In<sub>6</sub>Al<sub>9</sub>ZrRb<sub>2</sub>As<sub>17</sub> [Pmn2<sub>1</sub>], selenium substituting for arsenic (Se<sub>As</sub>) by ML-hybrid DFT (HSE06) (remark: further charges may be stable) => trap level E<sub>t</sub> − E<sub>v</sub> (+/0) 1.48 eV
MnLaF<sub>5</sub> [C2/c] by ML-hybrid DFT (HSE06) => estimated E<sub>g</sub> 5.48 eV
Sc5OsGa4 [P4/mmm], (110) surface by ML-DFT (r2SCAN) => surface energy per unit area 1.47 J m-2
Mg<sub>4</sub>CdSe<sub>5</sub> [R3m], interstitial magnesium (Mg<sub>i</sub>) diffusion, ion charge: 2, path: the easiest by ML-r2SCAN on a learned potential's paths => migration barrier 0.84 eV
Ti<sub>2</sub>Li<sub>3</sub>KF<sub>12</sub> [P3m1] by ML-DD-RSH-CAM with spin-orbit coupling => estimated E<sub>g</sub> 10.57 eV
Ca16Ni15CuO48 [Cm], (100) surface by ML-DFT (r2SCAN) => surface energy per unit area 1.05 J m-2
amorphous SiO<sub>2</sub>/HfO<sub>2</sub> interface modified by an oxide layer of 50 at.% Ce and 50 at.% Sc on a cation basis by ML-DFT (r2SCAN) (remark: a learned potential made the glass; this method failed a lab check; the HfO2 is largely crystalline) => shift in threshold voltage -0.382 V
RuAl (110)/KTaO<sub>3</sub> (110) (cubic perovskite type) interface by ML-r2SCAN+rVV10 with HSE06 band edges => electron Schottky barrier -0.21 eV